Rough figures, taken from calculations and perturbed at random.

The table lists the approximate r²SCAN solute segregation energy ΔE_seg referenced to a bulk-like site in Si for Ga in place of Ge or Si at the interface of Ge on Si(110) (1.59×10¹⁴ per cm²) as about -0.5 eV.
Based on approximate r²SCAN, the dopant energy at the interface relative to that in bulk Si₀.₅Ge₀.₅ for Sb in place of Ge or Si at the interface of Si0.5Ge0.5 on Ge(001) (1.55×10¹⁴ per cm²) (remark: the alloy is an ordered stand-in) is estimated at about 0.1 eV.
Going by approximate HSE06, the trap level Et − Ev (0/-) for Hf on Si's site next to a vacancy of Si in beta-Si3N4 (P63/m) (remark: Hf_Si–v_Si(0) can rearrange into a lower defect; the host may rearrange around Hf_Si–v_Si(0); the host may rearrange around Hf_Si–v_Si(-1); Hf_Si–v_Si can rearrange into a lower defect) should be about 1.43 eV.
Note that the approximate HSE06 E_bind for Ca_Y⁻ + Hᵢ⁻ -> (Ca_Y–Hᵢ)²⁻ (energy released on pairing) for a Ca_Y-Hᵢ pair in C-type yttrium oxide is about -0.3 eV.
Modelling Ga substituting for Ge or Si at the interface of Ge grown on Si₀.₂₅Ge₀.₇₅(001) (1.59×10¹⁴ atoms/cm²) (remark: the alloy is an ordered stand-in) with approximate HSE06, one finds that the substitutional impurity energy in the first atomic plane of germanium, referenced to the principal interfacial site is about 0.0 eV.
Approximate r2SCAN (Ansatz, relaxing) | the Σ19(116) Cu GB with V_Cu at the large-volume site | per-defect segregation energy | -0.35 eV
If approximate r2SCAN+rVV10 with HSE06 band edges is used for the cubic HfO₂(111)/Sr₃SiO₅(101) heterojunction, the resulting ΔEc (HfO₂ relative to Sr₃SiO₅) is about 0.0 eV.
The value we adopt for the approximate HSE06 E_bind for neutral pair from neutral constituents (energy released on pairing) of a vacancy of O next to interstitial H in MgO (Fm-3m) (remark: the atom fills the vacancy) is 3.17 eV.
For N in place of Ge or Si at the interface of Si0.5Ge0.5 on Si(001) (1.69×10¹⁴ per cm²) (remark: another sort of site lies lower; the alloy is an ordered stand-in), the approximate HSE06 dopant energy at the interface relative to that in bulk Si₀.₅Ge₀.₅ is -0.32 eV.
Density functional theory with approximate r²SCAN puts the trap level Et − Ev (-/2-) for a W_Hf-Oᵢ pair in monoclinic hafnium oxide (P2₁/c) (remark: W_Hf–O_i(-2) is lower with its parts further apart) at about 4.1 eV.
[approximate r²SCAN] The Ea for diffusion for diffusion of the Zr_Rh-V_Rh complex in rhodium is about 2.9 eV.
For CdBr2 on WSi2N4 (remark: this method failed a lab check: barrier for holes), approximate r2SCAN+rVV10 with HSE06 band edges gives the ΔEv (WSi₂N₄ relative to CdBr₂) as about 1.99 eV.
Going by approximate r²SCAN, the upper bound to the energy barrier for 2D migration in the (0 1 0) plane for interstitial cobalt diffusion in polar orthorhombic hafnium oxide (Pca2₁, charge state +3) (remark: At the highest saddle the closed shell isn't the lowest electronic state; If the spin changes on the way, to 4 unpaired electrons, the barrier in r2SCAN could be as low as 2.86 eV; If the spin changes on the way, to 4 unpaired electrons, the barrier in HSE06 could be as low as 2.84 eV; If the spin changes on the way, to 2 unpaired electrons, the barrier in r2SCAN in the smaller cell could be as low as 3.11 eV) should be 3.99 eV.
With exchange and correlation described by approximate r²SCAN, the highest saddle-point energy for solute jumps for diffusion of the Sr_Ge-V_Ge complex in rutile germanium dioxide (P4₂/mnm, charge state -6) (remark: The guest and the vacancy have formal charges of one sign, so they may repel, and be kept together only by the definition) is 2.4 eV.
For the LaCrO₃(100)/Ag₂SO₄(011) heterojunction, approximate r2SCAN+rVV10 with HSE06 band edges gives the ΔEc (LaCrO₃ relative to Ag₂SO₄) as 2.70 eV.
Evaluating the E_bind for neutral pair from neutral constituents (energy released on pairing) for Sn on Si's site next to interstitial Li in α-quartz SiO2 (P3221) with approximate HSE06 gives about 2.69 eV.
Estimated ΔEv (In₂Se₃-oct relative to Mo₀.₂₅W₀.₇₅S₂) for 1L-W₀.₇₅Mo₀.₂₅S₂/1L-In2Se3-oct (remark: this method failed a lab check: barrier for holes) (approximate r2SCAN+rVV10 with HSE06 band edges): -0.17 eV.
